ML-r²SCAN+U gives trigonal CsYMo2O8 in P-3m1, no. 164 an electron mass (in the ab plane) of 1.11 m_e.